{"formula": "IrAg2Al16Ti3S2", "sg": "P4/mmm", "xc": "ML-DFT (r2SCAN)", "reflectance at a wavelength of 650 nm [%]": 57}
{"formula": "Zn2Ag6Sr", "sg": "P4/mmm", "xc": "ML-DFT (r2SCAN)", "reflectance at a wavelength of 650 nm [%]": 84}
{"formula": "Hf3Si2Rh", "sg": "Fmmm", "xc": "ML-DFT (r2SCAN)", "reflectance at a wavelength of 650 nm [%]": 52}
{"formula": "Ru5Be3", "sg": "Cmmm", "xc": "ML-DFT (r2SCAN)", "reflectance at a wavelength of 650 nm [%]": 71}
{"formula": "InNiMnW", "sg": "I-4m2", "xc": "ML-DFT (r2SCAN)", "reflectance at a wavelength of 650 nm [%]": 56}
{"formula": "La3Y2Pd10Au", "sg": "Cmmm", "xc": "ML-DFT (r2SCAN)", "reflectance at a wavelength of 650 nm [%]": 50}
{"formula": "SrSc3O", "sg": "I4/mcm", "xc": "ML-DFT (r2SCAN)", "reflectance at a wavelength of 650 nm [%]": 49}
{"formula": "CrV3B4", "sg": "Pmm2", "xc": "ML-DFT (r2SCAN)", "reflectance at a wavelength of 650 nm [%]": 54}
{"formula": "HfMgSc2P4", "sg": "P2/m", "xc": "ML-DFT (r2SCAN)", "reflectance at a wavelength of 650 nm [%]": 44}
{"formula": "NiAl2Mg4Li14", "sg": "P4/m", "xc": "ML-DFT (r2SCAN)", "reflectance at a wavelength of 650 nm [%]": 78}
{"formula": "Pt2Ca2La", "sg": "I4/mmm", "xc": "ML-DFT (r2SCAN)", "reflectance at a wavelength of 650 nm [%]": 51}
{"formula": "CuNb3", "sg": "Cmmm", "xc": "ML-DFT (r2SCAN)", "reflectance at a wavelength of 650 nm [%]": 67}
{"formula": "Ga2Ta3Sc", "sg": "Fmm2", "xc": "ML-DFT (r2SCAN)", "reflectance at a wavelength of 650 nm [%]": 51}
{"formula": "N2VAu2", "sg": "I4/mmm", "xc": "ML-DFT (r2SCAN)", "reflectance at a wavelength of 650 nm [%]": 49}
{"formula": "Sc3Mg2Ge", "sg": "P-3m1", "xc": "ML-DFT (r2SCAN)", "reflectance at a wavelength of 650 nm [%]": 56}
{"formula": "Zn2Co3Ge2", "sg": "R-3m", "xc": "ML-DFT (r2SCAN)", "reflectance at a wavelength of 650 nm [%]": 53}